ML estimates for real and hypothetical materials (not calculations):

According to ML-r2SCAN, N1 Nb3 Os1 (R3̄m, no. 166) has a Drude plasma frequency of 3.89 eV.
At the ML-r2SCAN level, a neutral vacant Mg site in Al4 Mg1 P6 Si1 (Pc, no. 7) (Mg-rich conditions) shows an E_form of 4.80 eV.